# Output of a DFT surrogate for known or invented materials (not calculations)

When a Hᵢ center in GaCsSb₂ (P4₂/mnm, #136) (in the growth regime where the defect forms most readily) is calculated with ML-r2SCAN with HSE06 band edges (remark: further charges may be stable), the formation energy with Fermi level in mid gap is 1.44 eV.
We ran ML-HSE06 + SOC on the interface of Si₀.₈₄₃₇₅Ge₀.₁₅₆₂₅ with Si₀.₈₇₅Ge₀.₁₂₅ (substrate: Si₀.₅₃₁₂₅Ge₀.₄₆₈₇₅(001)) (remark: this method failed a lab check) and found that its electron barrier from the first layer into the second is -0.03 eV.
We ran ML-HSE06 on a P_{Mg} center in Au₂MgS₂ (I4₁/amd, #141) (remark: further charges may be stable) and found that its transition level above valence band (0/-1) is 1.79 eV.
When a V_{O}× center in RbErSeO₃S₂ (C2/c, #15) (O-rich growth conditions) is calculated with ML-r²SCAN, the defect formation energy is 2.69 eV.